Approximate values: calculated results with some random noise added.

We consider substitutional Cd on the Al or Ga site at the AlAs/GaAs(001) heterointerface (1.56×10¹⁴ cm⁻²), for which the approximate HSE06 interfacial segregation energy relative to bulk GaAs is about 0.09 eV.
What does approximate r2SCAN give for the interfacial segregation energy relative to bulk Si0.75Ge0.25 of Mg substituting for Ge or Si at the Si/Si0.75Ge0.25(001) interface (1.66×10¹⁴ cm⁻²) (remark: the alloy is an ordered stand-in)? 0.00 eV.
Checked the approximate HSE06 interfacial segregation energy relative to bulk In0.5Al0.5As for Ge_Al, Ge_Ga or Ge_In at the In0.5Al0.5As/In0.5Ga0.5As(001) interface (1.44×10¹⁴ cm⁻²) and got about -0.12 eV.
The approximate r2SCAN result for the interfacial segregation energy (Ge bulk reference) of Sb in place of Ge or Si at the interface of Si0.5Ge0.5 on Ge(001) (0.78×10¹⁴ per cm²) (remark: the alloy is an ordered stand-in) is -0.1 eV.
The approximate r2SCAN prediction for the interfacial segregation energy relative to bulk Si0.5Ge0.5 of a substitutional N impurity (Ge or Si site) at the Si0.5Ge0.5-on-Si(111) interface (1.95×10¹⁴ cm⁻²) (remark: another sort of site lies lower; the alloy is an ordered stand-in) is -0.32 eV.
If approximate r2SCAN is used for substitutional Sb on the As or P site at the In0.5Ga0.5As/InP(001) heterointerface (0.72×10¹⁴ cm⁻²), the resulting interfacial segregation energy relative to bulk InP is -0.03 eV.
With approximate HSE06, the interfacial segregation energy relative to bulk InP for substitutional Be on the Ga or In site at the In0.5Ga0.5As/InP(001) heterointerface (1.43×10¹⁴ cm⁻²) is about -0.29 eV.
The predicted interfacial segregation energy relative to bulk Si0.75Ge0.25 for Sn in place of Ge or Si at the interface of Si0.75Ge0.25 on Si(001) (0.42×10¹⁴ per cm²) (remark: the alloy is an ordered stand-in), using approximate r2SCAN, is 0.0 eV.
Within the approximate r2SCAN approximation, the interfacial segregation energy relative to bulk In0.5Al0.5P for F_i at the In0.5Al0.5P/In0.5Ga0.5P(001) heterointerface (1.55×10¹⁴ cm⁻²) takes the value about -0.07 eV.
